formula; space group; theory; remark; estimated band gap [eV]
ordered K0.875Na0.125B2H6Br; Pnma, #62; ML-r2SCAN+rVV10; -; 6.00
RbNdZnTe3; Cmcm, #63; ML-r2SCAN+rVV10; 4f levels left out; 1.63
Cr2GeTe6; P-31m, #162; ML-r2SCAN+rVV10; -; 0.00
Ca3Sc2Ta2Ge3O14; I-4m2; ML-r²SCAN; -; 1.72
BaSrPd; P3m1; ML-r2SCAN+rVV10; -; 0.00
ordered Al1.4In0.6Pd3; Fm-3m, #225; ML-r2SCAN+rVV10; -; 0.00
C6H24Br4O8; P-1; ML-r2SCAN+rVV10; -; 4.78
Ba2Sr5Ca7Sb4Pd3Au; Cm, #8; ML-r²SCAN; -; 0.00